Surrogate-model predictions

crystal; space group; case; functional; result
crystalline InGaZnO4, with Ga and Zn ordered in rows; -; Ti_In substitutional defect immediately neighbouring one Ti atom in place of a host In atom; ML-predicted HSE06; binding energy, neutral complex from neutral partners -0.19 eV
α-Al2O3; R-3c; Be_Al-Si_Al complex; estimated HSE06; stabilization energy of the pair in Be_Al(-1) + Si_Al(+1) → Be_Al–Si_Al(0) 0.64 eV
silicon; -; Cd on Si's site next to Ga on Si's site; ML-predicted HSE06; binding energy (positive if they attract) (Fermi level at the valence band's top) 1.24 eV
β-Ga2O3; -; Ca on the Ga sublattice immediately neighbouring the N_i defect; surrogate HSE06; binding energy (positive if they attract) (Ca_Ga(0) + N_i(+2) → Ca_Ga–N_i(+2)) 0.83 eV
4H-SiC; P63mc; Ag-on-C substitution adjacent to Sn occupying one Si site; ML-predicted HSE06; energy lowering upon pairing, Ag_C(0) + Sn_Si(0) → Ag_C–Sn_Si(0) 0.34 eV
polar orthorhombic HfO2; -; scandium substituting for hafnium paired with tin at a hafnium site; estimated HSE06; binding energy when E_F lies at the conduction band's bottom -0.15 eV
w-AlN; -; Sr_Al-Ta_Al pair; ML-estimated HSE06; neutral-state association energy 3.94 eV
diamond-cubic Ge; -; Cu_Ge-Nb_Ge pair; surrogate HSE06; binding energy (positive if they attract) (between neutral defects) 1.66 eV
zinc-blende ZnSe; -; complex of substitutional C on the Zn site and Ga at a site normally held by Zn at nearest-neighbour separation; ML-estimated HSE06; stabilization energy of the pair in C_Zn(0) + Ga_Zn(+1) → C_Zn–Ga_Zn(+1) 0.41 eV
bulk 2H-MoS2; -; Co at an interstitial site and a vacancy left by a missing Mo atom on neighbouring sites; surrogate HSE06; binding energy at E_F = the conduction band's bottom 2 eV
hexagonal La2O3; P-3m1; Sn_La-C_i pair; ML-estimated HSE06; binding energy (positive if they attract) (Sn_La(+1) + C_i(+2) → Sn_La–C_i(+3)) 1.16 eV
h-BN; -; Hf at a site normally held by B immediately neighbouring Sb occupying one B site; ML-predicted HSE06; binding energy for Hf_B(+1) + Sb_B(+1) → Hf_B–Sb_B(+2) -0.27 eV
hexagonal GaN; -; Cl on N's site next to Sn on Ga's site; ML-estimated HSE06; energy released by the reaction Cl_N(+2) + Sn_Ga(+1) → Cl_N–Sn_Ga(+3) -1.42 eV
rutile TiO2; P42/mnm; tellurium at an oxygen site next to a beryllium interstitial; estimated HSE06; binding energy associated with Te_O(+6) + Be_i(+2) → Te_O–Be_i(+8) -0.36 eV
bixbyite In2O3; -; complex of a single Cu interstitial and one Sc atom in place of a host In atom at nearest-neighbour separation; estimated HSE06; energy released by the reaction Sc_In(0) + Cu_i(+2) → Sc_In–Cu_i(+2) 0.32 eV
rock-salt MgO; -; Al_Mg-La_Mg pair; surrogate HSE06; complex binding energy for total charge +1 -0.07 eV
wurtzite ZnO; -; C at a site normally held by O next to the In_Zn substitutional defect; surrogate HSE06; binding energy (positive if they attract) (C_O(+4) + In_Zn(+1) → C_O–In_Zn(+5)) -1.47 eV
rutile GeO2; P42/mnm; interstitial Be next to interstitial Cl; ML-HSE06; reaction energy gain for Be_i(+2) + Cl_i(-1) → Be_i–Cl_i(+1) 1.67 eV
zinc-blende InP; F-43m; Ca in place of one In atom paired with a Ca atom occupying an In site; estimated HSE06; energy gain upon Ca_In(-1) + Ca_In(-1) + h⁺ → Ca_In–Ca_In(-1) -0.08 eV
beta-Si3N4; -; Y_Si-C_i pair; ML-estimated HSE06; binding energy of the neutral pair 2.69 eV
ZnTe; F-43m; one Li atom in an interstitial position in the first coordination shell of the Nb-on-Zn substitution; surrogate HSE06; complex binding energy, Nb_Zn(+1) + Li_i(+1) → Nb_Zn–Li_i(+2) -0.21 eV
zinc-blende GaAs; -; nearest-neighbour pair of substitutional Zr on the Ga site and Ta on the Ga sublattice; ML-HSE06; binding energy (positive if they attract) (Fermi level at mid-gap) -0.1 eV
HfZrO4; Pc; O vacancy in the first coordination shell of the Fe-on-Zr substitution, an ordered alloy; estimated HSE06; stabilization energy of the pair in Fe_Zr(-2) + v_O(0) → Fe_Zr–v_O(-2) 0.74 eV
sphalerite (ZnS); -; Y_Zn-Cr_i complex; ML-estimated HSE06; binding energy (positive if they attract) (Y_Zn(+1) + Cr_i(-1) → Y_Zn–Cr_i(0)) 0.91 eV